Approximate values: calculated results with some random noise added.

Density functional theory with approximate r2SCAN+rVV10 with HSE06 band edges puts the E$_c$ − E$_F$ at the interface for cubic SnF$_3$(100) contacted by tetragonal FePt(001) (remark: this method failed a lab check: a barrier's change between two metals on one substrate) at about 0.4 eV.
Using approximate r2SCAN (VASP, relaxed, spin orbit: False), we find that the segregation energy relative to the bulk for the In-on-Ge defect in atomic layer 2 (site 3, next to 2 Ge and 2 Si atoms) of the Si$_{0.5}$Ge$_{0.5}$/amorphous Ti$_{0.50}$(Si,Ge)0.50 junction, sample 1 is -0.8 eV.
Using approximate hybrid DFT (HSE06), we find that the association energy (neutral pair from neutral constituents, positive = bound) for a Nb$_\text{W}$-P$_\text{Se}$ pair in 2H-WSe$_2$ is about 0.23 eV.
Checked the approximate dielectric-dependent hybrid + SOC conduction band offset E$_c$(LaGaO$_3$) − E$_c$(CaHf$_{0.5}$Sn$_{0.5}$O$_3$) for the interface of CaHf$_{0.5}$Sn$_{0.5}$O$_3$ with LaGaO$_3$, strained to SrTiO$_3$ (001) (remark: this method failed a lab check: barrier for electrons) and got -0.6 eV.
According to approximate DFT (r2SCAN), the ε(+2/+1) − E$_v$ for an Al$_\text{B}$-B$_\text{N}$ pair in h-BN equals -0.18 eV.
For the Y$_\text{Ge}$ defect in hexagonal GeO$_2$ (remark: Y_Ge can rearrange into a lower defect), we find the approximate hybrid DFT (HSE06) E$_c$ − ε(0/-1) to be 3.99 eV.
The change in ΔE$_v$ and ΔE$_c$ (Si$_{0.75}$Ge$_{0.25}$ − Si) that approximate hybrid DFT (HSE06) assigns to N_Ge or N_Si at the Si$_{0.75}$Ge$_{0.25}$/Si(110) interface (incorporated dose: 1.19x10^14 at/cm2) (remark: another sort of site lies lower; the alloy is an ordered stand-in) is about 0.0 eV.
Result for an Al$_\text{Zr}$-V$_\text{O}$ pair in monoclinic ZrO$_2$ (P2$_1$/c), approximate DFT (r2SCAN) level, relative energy of the most stable configuration found at 3.61 Å separation (q = +1, closest pair set to zero): 1.03 eV.
Approximate hybrid DFT (HSE06) highest transition-state energy among solute hops for V$_\text{Ga}$-mediated Be$_\text{Ga}$ diffusion in wurtzite GaN (P6$_3$mc, q = -4) (remark: The guest and the vacancy have formal charges of one sign, so they may repel, and be kept together only by the definition): about 1.75 eV.
For the electron barrier height shift for As for Si in plane 3 (site 1, with 3 Ge and 1 Si as neighbours) at a contact of amorphous Ti0.50(Si,Ge)0.50 on Si0.5Ge0.5, sample 7, the approximate HSE06 + SOC value is -0.98 eV.
